Surrogate-model predictions for materials that may not exist (not calculations).

With ML-r2SCAN, we obtain for Cs2K2MoO5 (P42/mnm) (at 300 K) a thermal diffusivity α (lattice only) of 0.5 mm²/s.